## Ru (P63/mmc), dilute Ta solute
ML-r²SCAN results
E_sol relative to the pure solute element: -0.7 eV